## amorphous As36Mg33Sr31 oxide
an ML model of a learned potential results
density (d): 3.92 g/cm^3

## amorphous lanthanum silicon strontium oxide (Si/(La+Si+Sr) = 0.46, Sr/(La+Si+Sr) = 0.03)
an ML model of a learned potential results
density (d): 4.68 g/cm^3

## a-Ge-Te-Sb-Ta-As (25 at.% Te, 16 at.% Sb, 15 at.% Ta and 10 at.% As, balance Ge)
an ML model of a learned potential results
density (d): 5.59 g/cm^3

## a-Te-Si-Se-Sb (25 at.% Si, 20 at.% Se and 6 at.% Sb, balance Te)
an ML model of a learned potential results
density (d): 4.25 g/cm^3

## a-Se-Te (19 at.% Te, balance Se)
an ML model of a learned potential results
density (d): 4.50 g/cm^3

## a-Si-Se (27 at.% Se, balance Si)
an ML model of a learned potential results
density (d): 3.46 g/cm^3

## a-Te-Ge-Si (16 at.% Ge and 11 at.% Si, balance Te)
an ML model of a learned potential results
density (d): 4.99 g/cm^3

## a-SiYON (25.1 at.% Si, 14.7 at.% Y, 36.1 at.% O and 24.1 at.% N)
an ML model of a learned potential results
density (d): 3.78 g/cm^3

## amorphous (SiO2)0.883(Y2O3)0.084(La2O3)0.034
an ML model of a learned potential results
density (d): 2.85 g/cm^3

## amorphous Ta52Si37Y7Ti4 oxide
an ML model of a learned potential results
density (d): 4.97 g/cm^3

## a-S-Ge-Ga (23 at.% Ge and 5 at.% Ga, balance S)
an ML model of a learned potential results
density (d): 2.41 g/cm^3

## amorphous Ga-Sb alloy (17 at.% Sb, balance Ga)
an ML model of a learned potential results
density (d): 5.02 g/cm^3

## a-Te-Si (32 at.% Si, balance Te)
an ML model of a learned potential results
density (d): 4.27 g/cm^3

## a-Se-Ge-Ga-As (24 at.% Ge, 11 at.% Ga and 7 at.% As, balance Se)
an ML model of a learned potential results
density (d): 4.44 g/cm^3

## amorphous silicon magnesium tantalum oxide (Mg/(Si+Mg+Ta) = 0.13, Ta/(Si+Mg+Ta) = 0.13)
an ML model of a learned potential results
density (d): 2.97 g/cm^3

## amorphous aluminum lanthanum silicon oxide (La/(Al+La+Si) = 0.35, Si/(Al+La+Si) = 0.09)
an ML model of a learned potential results
density (d): 4.27 g/cm^3